Approximate values from a learned model for known or invented materials (not first-principles results)

[ML-r²SCAN+rVV10 with HSE06 band edges] film of cubic LiCl(100) on rhombohedral Ba2PCl(0001): valence offset (film less substrate) = -3.94 eV
[ML-DFT (r2SCAN)] Hf2SiAsTe2 [P-4m2]: phonon-limited resistivity at 300 K = 16.9 μΩ cm